compound	space group	functional	predicted band gap with SOC [eV]
Cs2Ca2UO6	P422	ML-HSE	3.74
Na6Co2Pt6Rh	Amm2	ML-r²SCAN	0.00
RbAgHfS3	P21/m	ML-r²SCAN	1.28
TlCo4Sb3O12	R3	ML-HSE	2.80
Sn3Zr2Se7	I4/mmm	ML-HSE	0.15
MgZnSe2	R3m	ML-HSE	2.55
Sr8MgPd2	C2/m	ML-r²SCAN	0.01
SnHg4Te4S2	R-3c	ML-HSE	0.47